* CdInAsS(001) surface (Pm): ML-r2SCAN+rVV10 ionization energy 5.29 eV
* Ba12SrCa12PbO40(012) surface (P21/m): ML-DFT (r2SCAN) ionization energy 3.62 eV
* RaPdTeO6(10-11) surface (P312): ML-r2SCAN+rVV10 ionization energy 5.58 eV
* Fe2Mo3O12(001) surface (Pbcn): ML-r2SCAN+U+rVV10 ionization energy 8.47 eV
* Sr3ZnPtO6 (R-3c), (21-31) surface: ML-DFT (r2SCAN) ionization energy 4.00 eV
* Zr3O3N2(110) surface (Cmc21): ML-DFT (r2SCAN) ionization energy 5.51 eV
* CuCrO4(001) surface (P21/m): ML-r2SCAN+U+rVV10 ionization energy 8.44 eV
* InSbS(001) surface (Pnma): ML-DFT (r2SCAN) ionization energy 5.53 eV